Machine-learning estimates, not calculations

ML-estimated r²SCAN+rVV10 predicts that I4/mmm MoSi2(101) on P213 CoSi(100) has an ideal work of separation (W_sep) of 3.39 J/m².
ML-estimated r²SCAN+rVV10 predicts that Fm-3m Xe(110) on Pnnm OsAs2(101) has an ideal work of separation (W_sep) of 0.25 J/m².
ML-estimated r²SCAN+rVV10 gives the hexagonal Hf (0001)/Cu3Au-type PaIr3 (111) interface an ideal work of separation (W_sep) of 4.9 J/m².
ML-estimated r²SCAN+rVV10 gives Cmcm NbB(111) on R-3 ZnPtF6(01-12) (remark: this method failed a lab check: work of separation) an ideal work of separation (W_sep) of 2.55 J/m².
ML-estimated r²SCAN+rVV10 predicts that I41/a CaZnF4(101) on I41/a CaWO4(101) has an ideal work of separation (W_sep) of 1.75 J/m².
ML-estimated r²SCAN+rVV10 predicts that the tetragonal TaO2 (100)/spinel Mg2GeO4 (111) interface (remark: this method failed a lab check: work of separation) has an ideal work of separation (W_sep) of 3.43 J/m².
ML-estimated r²SCAN+rVV10 gives the tetragonal Nb5Ge3 (101)/413 MAX phase AlTi4N3 (0001) interface an ideal work of separation (W_sep) of 4.6 J/m².
ML-estimated r²SCAN+rVV10 predicts that the cubic ErSb (100)/hexagonal Zr5Al3C (10-10) interface has an ideal work of separation (W_sep) of 1.79 J/m².
ML-estimated r²SCAN+rVV10 predicts that the hexagonal Sc5Ge3 (10-10)/orthorhombic CaZrO3 (001) interface (remark: this method failed a lab check: work of separation) has an ideal work of separation (W_sep) of 2.16 J/m².
ML-estimated r²SCAN+rVV10 gives the tetragonal Co2B (101)/cubic Na2S (111) interface (remark: this method failed a lab check: work of separation) an ideal work of separation (W_sep) of 0.86 J/m².
ML-estimated r²SCAN+rVV10 predicts that Ir (111)/Ta-terminated Ta2B (001) (CuAl2 type) (remark: this method has passed no lab check, and failed one on pairs that react) has a separation work of 6.14 J/m².
ML-estimated r²SCAN+rVV10 predicts that the cubic TmMg (110)/CsCl-type NdCd (110) interface has an ideal work of separation (W_sep) of 2.22 J/m².
ML-estimated r²SCAN+rVV10 gives the tetragonal FeNi (001)/AlB2-type YSi2 (11-20) interface an ideal work of separation (W_sep) of 2.91 J/m².
ML-estimated r²SCAN+rVV10 predicts that the orthorhombic antiperovskite Sr3SiO (010)/cubic PbSe (100) interface has an ideal work of separation (W_sep) of 1.27 J/m².
ML-estimated r²SCAN+rVV10 predicts that the A15 Cr3Si (100)/cubic TiRu (110) interface has an ideal work of separation (W_sep) of 4.67 J/m².
ML-estimated r²SCAN+rVV10 gives Ir (111)/ThO2 (111) (fluorite type) (remark: this method failed a lab check: a work of adhesion's change between two substrates) a separation work of 1.31 J/m².
ML-estimated r²SCAN+rVV10 gives the tetragonal FePd (101)/tetragonal W5Si3 (101) interface an ideal work of separation (W_sep) of 3.87 J/m².
ML-estimated r²SCAN+rVV10 gives I4/mmm K2UO4(001) on Ima2 Ba2In2O5(100) an ideal work of separation (W_sep) of 0.87 J/m².
ML-estimated r²SCAN+rVV10 predicts that Fdd2 Y3Ge5(010) on R-3m NaN3(01-12) (remark: this method failed a lab check: work of separation) has an ideal work of separation (W_sep) of 0.61 J/m².
ML-estimated r²SCAN+rVV10 gives the cubic RuAl (110)/orthorhombic Ca2Ga2O5 (010) interface (remark: this method failed a lab check: work of separation) an ideal work of separation (W_sep) of 2.17 J/m².
ML-estimated r²SCAN+rVV10 predicts that the TiSi2-type RuAl2 (001)/rhombohedral RbHoSe2 (10-14) interface has an ideal work of separation (W_sep) of 1 J/m².
ML-estimated r²SCAN+rVV10 predicts that the rhombohedral PdCoO2 (0001)/hexagonal CaAgAs (10-10) interface (remark: this method failed a lab check: work of separation) has an ideal work of separation (W_sep) of 3.25 J/m².
ML-estimated r²SCAN+rVV10 predicts that the CsCl-type ThTe (110)/anti-ThCr2Si2-type La2BiO2 (103) interface has an ideal work of separation (W_sep) of 1.25 J/m².
ML-estimated r²SCAN+rVV10 predicts that the tetragonal Ba2CaWO6 (110)/tetragonal CdGeAs2 (100) interface has an ideal work of separation (W_sep) of 1.32 J/m².
ML-estimated r²SCAN+rVV10 gives the tetragonal CaHCl (001)/cubic Cu3NbSe4 (110) interface an ideal work of separation (W_sep) of 0.34 J/m².
ML-estimated r²SCAN+rVV10 predicts that Cmc21 Sr2Nb2O7(010) on P-4m2 InGaAs2(100) [zincblende (110)] has an ideal work of separation (W_sep) of 0.8 J/m².
ML-estimated r²SCAN+rVV10 predicts that the orthorhombic Nb2B3 (010)/cubic ScPdSb (100) interface (remark: this method failed a lab check: work of separation) has an ideal work of separation (W_sep) of 2.55 J/m².
ML-estimated r²SCAN+rVV10 predicts that the orthorhombic CrB (010)/tetragonal CdSnAs2 (110) interface (remark: this method failed a lab check: work of separation) has an ideal work of separation (W_sep) of 2.7 J/m².
ML-estimated r²SCAN+rVV10 predicts that the bcc W (110)/cubic LuMg (110) interface has an ideal work of separation (W_sep) of 3.6 J/m².
ML-estimated r²SCAN+rVV10 gives Pm-3m SmRh(111) on R-3m SnSb2Te4(0001) (remark: this method failed a lab check: work of separation) an ideal work of separation (W_sep) of 2.07 J/m².
ML-estimated r²SCAN+rVV10 predicts that the cubic Pd13Te3 (100)/tetragonal PbClF (001) interface (remark: this method failed a lab check: work of separation) has an ideal work of separation (W_sep) of 0.8 J/m².
ML-estimated r²SCAN+rVV10 predicts that Im-3m V(100) on F-43m CdTe(111)B (remark: this method failed a lab check: work of separation) has an ideal work of separation (W_sep) of 2.21 J/m².